Estimates, from a fitted model

# ML-estimated E_g [electron-volts]; ML-estimated highest phonon frequency [cm⁻¹]
BeBi₂Se₄: 0.74, 433
In₅Si₃Ag₇S₁₇: 2.51, 555
NaRhCl4: 1.96, 358
Ta₂BaAs₂O₁₁: 3.85, 1041
S14TcY7: 1.45, 397
Sr₂GeP₂ (P2₁/c, monoclinic): 1.10, 330
Mg(InTe2)2 (I-4): 1.61, 243
Mo₃Ga₂Ca₃O₁₅: 3.78, 936
Te₀.₈MoSe₁.₂: 1.30, 339
Ba₀.₂Sr₀.₈GeSe₂O: 2.92, 710
FeC₅IO₅: 3.65, 2070
RhErO₃: 1.85, 648
SnAg₂Br₃Cl₃: 2.60, 288
CdIn₁.₃₉Ga₀.₆₁S₄: 2.61, 361
Cd3.96Mg0.04SSe2Te: 1.65, 279
AgH₂IO₅: 2.73, 2061
Li₀.₄Se₀.₆: 1.39, 347
NaCl0.2Br0.8O3: 5.72, 899
CuInS₀.₂₅Se₁.₇₅: 0.99, 297
SrCS0.06O2.94: 5.98, 1623
Ba₀.₀₆Hg₀.₉₄S: 1.61, 326
Cd12C17(B4O29)2: 5.29, 1745
RbGe₀.₀₅Sn₀.₉₅AsS₅: 2.18, 430
Sr0.95Mg0.05GeO3 (C2/c): 5.06, 896